Neural-network predictions for possibly hypothetical materials:

ML-HSE06 on a learned potential's paths run on BaBiS3 (P2_1/c, monoclinic), Ba vacancy migration, ion charge: 2, path: the easiest finished: migration barrier = 1.2 eV
ML-r2SCAN+rVV10 run on non-crystalline ZrO2-HfO2-Al2O3 (29.6 mol% HfO2 and 5.8 mol% Al2O3, balance ZrO2) (remark: a learned potential made the glass) finished: density = 6.5 g/cm³
ML-HSE06 + spin-orbit coupling run on GaSb0.3125As0.6875/AlP0.875As0.125 heterostructure, pseudomorphic on GaAs(001) (remark: this method failed a lab check) finished: hole barrier from the first layer into the second = 1.3 eV
ML-r²SCAN run on ZrIr3–BP(110) interface finished: interface energy = 1.3 J/m²
ML-r²SCAN run on Na2Cr2US6 (C2/m) finished: mean electron mass = 1.6 electron masses
ML-r2SCAN with HSE06 band edges run on BiPO3 (C2/c, monoclinic), Bi on the P site (Bi_P), under the most favorable growth conditions for the defect (remark: further charges may be stable) finished: formation energy with Fermi level in mid gap = 1.4 eV
ML-r²SCAN run on a-Ni59B24Sc17 (remark: a learned potential made the glass) finished: density = 6.8 g/cm³
ML-HSE06 + spin-orbit coupling run on Al0.9375In0.0625N/GaN heterostructure, pseudomorphic on ZnO(0001) (remark: this method failed a lab check) finished: hole barrier from the first layer into the second = -0.5 eV
ML-r²SCAN run on HfNi2Ga–GaN(0001) interface finished: interface energy = 1.0 J/m²
ML-r²SCAN run on film of LaMo on amorphous HfO2 (remark: a learned potential made the glass; this method failed a lab check) finished: effective work function = 3.3 eV
ML-HSE run on HgZr3Te7 (Cc) (remark: without LO-TO splitting) finished: top optical phonon = 220 cm⁻¹
ML-r²SCAN run on NdBiRu2O7 (Cc, monoclinic) finished: shear modulus = 72 GPa